Surrogate-model predictions

estimated r2SCAN+rVV10 gives the Rh(100)/BaMg2P2(0001) interface (remark: this method failed a lab check: work of separation) an ideal work of separation (W_sep) of 2.8 J/m^2. estimated r2SCAN+rVV10 predicts that the ZrNi3(0001)/FePd(101) interface has an ideal work of separation (W_sep) of 4 J/m^2. estimated r2SCAN+rVV10 gives Rh(001) in contact with TaN-ended ε-TaN-structured TaN(0001) (remark: this method has passed no lab check, and failed one on pairs that react) a separation work of 3.3 J/m^2. estimated r2SCAN+rVV10 predicts that the NdTe(100)/Mg(0001) interface has an ideal work of separation (W_sep) of 0.8 J/m^2. estimated r2SCAN+rVV10 gives the TiIr3(111)/Cu2GeTe3(121) interface an ideal work of separation (W_sep) of 2.6 J/m^2. estimated r2SCAN+rVV10 predicts that Ca(111) in contact with NbC(110) (remark: this method has passed no lab check, and failed one on pairs that react) has a separation work of 3.1 J/m^2. estimated r2SCAN+rVV10 predicts that the Hf5Si3(10-10)/La2O2Se(01-11) interface (remark: this method failed a lab check: work of separation) has an ideal work of separation (W_sep) of 1.8 J/m^2. estimated r2SCAN+rVV10 gives Pa-3 RuS2(100) on Pca21 Bi2MoO6(100) an ideal work of separation (W_sep) of 0.8 J/m^2. estimated r2SCAN+rVV10 gives Mo(110) in contact with B-ended NbB2(0001) (remark: this method has passed no lab check, and failed one on pairs that react) a separation work of 5.1 J/m^2. estimated r2SCAN+rVV10 predicts that the CaAg(001)/SrRuO3(100) interface has an ideal work of separation (W_sep) of 2.9 J/m^2. estimated r2SCAN+rVV10 predicts that the TaAs(103)/Sr2NI(0001) interface (remark: this method failed a lab check: work of separation) has an ideal work of separation (W_sep) of 0.2 J/m^2. estimated r2SCAN+rVV10 predicts that the CoPt(101)/IrSi(011) interface has an ideal work of separation (W_sep) of 3.2 J/m^2. estimated r2SCAN+rVV10 gives R32 Ni3S2(10-11) on Pm-3m ScAl3(111) an ideal work of separation (W_sep) of 2.1 J/m^2. estimated r2SCAN+rVV10 gives I41/amd Mo2N(100) on P4/nmm LaOCl(001) (remark: this method failed a lab check: work of separation) an ideal work of separation (W_sep) of 0.7 J/m^2. estimated r2SCAN+rVV10 predicts that the Pd7Se4(100)/ThN(100) interface has an ideal work of separation (W_sep) of 2.9 J/m^2. estimated r2SCAN+rVV10 predicts that the Cr2AlC(0001)/t-HfO2(001) interface (remark: this method failed a lab check: work of separation) has an ideal work of separation (W_sep) of 2.2 J/m^2. estimated r2SCAN+rVV10 predicts that Cd(0001) in contact with Sr-ended SrSnO3(010) (remark: this method failed a lab check: a work of adhesion's change between two substrates) has a separation work of 0.7 J/m^2. estimated r2SCAN+rVV10 predicts that Zr(0001) in contact with TaSi2(10−11) (remark: this method has passed no lab check, and failed one on pairs that react) has a separation work of 3.8 J/m^2. estimated r2SCAN+rVV10 gives the NiS(11-20)/ScPt(110) interface an ideal work of separation (W_sep) of 2.1 J/m^2. estimated r2SCAN+rVV10 gives P63mc CdS(11-20) on P21/c HfO2(111) an ideal work of separation (W_sep) of 0.6 J/m^2. estimated r2SCAN+rVV10 gives the YP(100)/Sb2Se3(100) interface (remark: this method failed a lab check: work of separation) an ideal work of separation (W_sep) of 0.5 J/m^2. estimated r2SCAN+rVV10 predicts that Os(0001) in contact with CaWO4(112) (remark: this method failed a lab check: a work of adhesion's change between two substrates) has a separation work of 0.9 J/m^2. estimated r2SCAN+rVV10 gives the PtSi(100)/V2O5(001) interface (remark: this method failed a lab check: work of separation) an ideal work of separation (W_sep) of 1.6 J/m^2. estimated r2SCAN+rVV10 predicts that P63/mmc Re(10-10) on I-42m Cu2CdSnS4(001) (remark: this method failed a lab check: work of separation) has an ideal work of separation (W_sep) of 2.5 J/m^2. estimated r2SCAN+rVV10 gives the Tl(10-11)/CeO2(111) interface (remark: this method failed a lab check: work of separation) an ideal work of separation (W_sep) of 0.7 J/m^2. estimated r2SCAN+rVV10 predicts that Pm-3m VTc(110) on Fd-3m YRh2(110) has an ideal work of separation (W_sep) of 4.7 J/m^2. estimated r2SCAN+rVV10 gives the Ta2Se3(10-1)/NaO(10-10) interface (remark: this method failed a lab check: work of separation) an ideal work of separation (W_sep) of 0.8 J/m^2. estimated r2SCAN+rVV10 gives P4/mbm Hf3Si2(110) on R3m BaTiO3(11-20) (remark: this method failed a lab check: work of separation) an ideal work of separation (W_sep) of 2.7 J/m^2. estimated r2SCAN+rVV10 gives Ta(110) in contact with β-silicon nitride-structured Si3N4(10−10) (remark: this method failed its lab check) a separation work of 3.4 J/m^2. estimated r2SCAN+rVV10 predicts that the LiGa(110)/BaPbO3(121) interface (remark: this method failed a lab check: work of separation) has an ideal work of separation (W_sep) of 3.4 J/m^2. estimated r2SCAN+rVV10 predicts that the NbC(100)/BaTiF6(11-20) interface (remark: this method failed a lab check: work of separation) has an ideal work of separation (W_sep) of 0.6 J/m^2. estimated r2SCAN+rVV10 predicts that the CoSn(0001)/HfRu(110) interface has an ideal work of separation (W_sep) of 4.4 J/m^2.